Machine-learning estimates, not calculations

ML-estimated HSE06 run on rutile GeO2 [P42/mnm], Cu_Ge-P_Ge complex (remark: shallow levels aren't counted) finished: ε(-1/-2) referenced to the valence band edge = 2.02 eV